# Surrogate-model predictions for real and hypothetical materials (not calculations)

We ran ML-r²SCAN+rVV10 on Ni3Si(100) (Pm-3m) on a CrB4(100) (Pnnm) substrate, fit 4 and found that its closest atomic contact across the interface is 2.03 Å. We ran ML-r²SCAN+rVV10 on Li(110) (Im-3m) on a BaAu2O4(110) (I41/a) substrate and found that its closest atomic contact across the interface is 1.81 Å. When RuAl(110) (Pm-3m) on a V2B3(010) (Cmcm) substrate is calculated with ML-r²SCAN+rVV10, the closest atomic contact across the interface is 2.32 Å. When Fm-3m NbN(100) on P42/mnm SnO2(100), fit 2 is calculated with ML-r²SCAN+rVV10, the closest atomic contact across the interface is 1.91 Å. We ran ML-r²SCAN+rVV10 on MnO(100) (Fm-3m) on a NbO(100) (Pm-3m) substrate and found that its closest atomic contact across the interface is 2.08 Å. When Pmmn CuTe(001) on P-4m2 Si3Ge(112) [diamond structure (110)] is calculated with ML-r²SCAN+rVV10, the closest atomic contact across the interface is 2.74 Å. When SrAs(10-10) (P-62m) on a P2O5(100) (Pnma) substrate is calculated with ML-r²SCAN+rVV10, the closest atomic contact across the interface is 2.47 Å. When WC(10-11) (P-6m2) on a GeTe(11-20) (R3m) substrate is calculated with ML-r²SCAN+rVV10, the closest atomic contact across the interface is 2.19 Å. We ran ML-r²SCAN+rVV10 on I-42d AgInSe2(101) on F-43m ZnS(110) and found that its closest atomic contact across the interface is 2.42 Å. When Ti2AlC(0001) (P63/mmc) on a Hf2Si(101) (I4/mcm) substrate is calculated with ML-r²SCAN+rVV10, the closest atomic contact across the interface is 2.55 Å. We ran ML-r²SCAN+rVV10 on Pt2Si3(10-10) (P63/mmc) on a LaPt2(100) (Fd-3m) substrate and found that its closest atomic contact across the interface is 2.33 Å. We ran ML-r²SCAN+rVV10 on Ir(111) (Fm-3m) on a SrCaSi(001) (Pnma) substrate and found that its closest atomic contact across the interface is 2.38 Å.